| Formula | Symmetry | Functional | Result |
|---|---|---|---|
| Y$_2$Hf$_2$O$_5$Se$_2$ | I4/mmm | ML-HSE | clamped-ion dielectric permittivity ε(∞) 4.9 |
| Cs$_2$RbFeSe$_4$ | C2 | ML-r2SCAN+rVV10 and HSE06 | clamped-ion dielectric permittivity ε(∞) 4.6 |
| BaY$_2$TiO$_6$ | R3 | ML-r2SCAN and HSE06 | clamped-ion dielectric permittivity ε(∞) 4.0 |
| Si8C8H3 | P63 | ML-r²SCAN | ε$_∞$ (r2SCAN) 5.4 |
| TlCoZrS3 | P21/m | ML-r²SCAN | ε$_∞$ (r2SCAN) 9 |
| BaCa$_3$Zn$_{28}$Se$_{32}$ | Fddd | ML-HSE | clamped-ion dielectric permittivity ε(∞) 6.1 |
| PdSi$_{64}$ | P$\bar{4}$3m | ML-r²SCAN | ε$_∞$ (r2SCAN) 13 |
| Cs$_2$BeSiS$_4$ | Fddd | ML-r²SCAN | ε$_∞$ (r2SCAN) 3.5 |
| Ba$_2$SrWO$_6$ | C2/m | ML-HSE | clamped-ion dielectric permittivity ε(∞) 3.9 |
| Cd2AlTaO6 | P21/c | ML-r²SCAN | clamped-ion dielectric permittivity ε(∞) 4.7 |
| NaBa$_2$Ag(BO$_3$)$_2$ | P2$_1$/c | ML-r²SCAN | clamped-ion dielectric permittivity ε(∞) 3.3 |
| K2Tc(BO3)2 | R-3m | ML-r²SCAN | clamped-ion dielectric permittivity ε(∞) 3.6 |
| Pd$_3$As$_2$S$_8$ | P$\bar{3}$m1 | ML-HSE | clamped-ion dielectric permittivity ε(∞) 6.1 |
| MnSnMo$_2$I$_2$Cl$_{10}$ | C222$_1$ | ML-HSE06, on the structure from r2SCAN+rVV10 | high-frequency dielectric constant (HSE06) 4.0 |
| MgMo$_2$O$_4$ | I$\bar{4}$m2 | ML-r2SCAN and HSE06 | clamped-ion dielectric permittivity ε(∞) 4.9 |
| Cs2CdGeSe4 | I-42m | ML-HSE | clamped-ion dielectric permittivity ε(∞) 4.7 |
| MnCo$_2$O$_4$ | Fd$\bar{3}$m | ML-PBEsol+U | clamped-ion dielectric permittivity ε(∞) 6.9 |
| SrBiO(SbO$_4$) | P$\bar{1}$ | ML-HSE | clamped-ion dielectric permittivity ε(∞) 3.7 |
| Sr$_8$HfTi$_7$O$_{24}$ | P6$_3$mc | ML-r2SCAN0 | clamped-ion dielectric permittivity ε(∞) 4.3 |
| Gd$_2$Cu(SO$_4$)$_2$(SeO$_3$)$_2$ | P2$_1$ | ML-r2SCAN and HSE06 | clamped-ion dielectric permittivity ε(∞) 3.0 |
| aluminum monoxide | Imm2 | ML-r²SCAN | clamped-ion dielectric permittivity ε(∞) 3.5 |
| RbLiZn$_2$S$_3$ | P4$_2$/mnm | ML-r²SCAN | clamped-ion dielectric permittivity ε(∞) 4.3 |
| YTa$_3$O$_9$ | P2$_1$/m | ML-r²SCAN | clamped-ion dielectric permittivity ε(∞) 4.8 |
| NaNi6H2I3O18 | P-1 | ML-PBEsol+U, on the structure from r2SCAN+U | clamped-ion dielectric permittivity ε(∞) 4.5 |
| BaInFe2AgF12 | P-31c | ML-r2SCAN+U and HSE06 | clamped-ion dielectric permittivity ε(∞) 2.4 |
| La$_4$VAsO$_{11}$ | Cm | ML-r²SCAN | clamped-ion dielectric permittivity ε(∞) 3.9 |
| SrMo2O4 | Pmmn | ML-HSE | clamped-ion dielectric permittivity ε(∞) 4.9 |
| Zn$_2$Co$_3$AlS$_8$ | P$\bar{4}$3m | ML-r²SCAN | clamped-ion dielectric permittivity ε(∞) 10 |
| magnesium molybdate | Pbcn | ML-HSE | clamped-ion dielectric permittivity ε(∞) 4.1 |
| MgBi2Te4 | C2/m | ML-r²SCAN | ε$_∞$ (r2SCAN) 15 |
| Ca$_3$Zr$_3$V$_2$O$_{14}$ | Fmm2 | ML-r²SCAN | clamped-ion dielectric permittivity ε(∞) 4.2 |
| AlCd$_2$GaF$_{10}$ | F$\bar{4}$3m | ML-r²SCAN | ε$_∞$ (r2SCAN) 2.2 |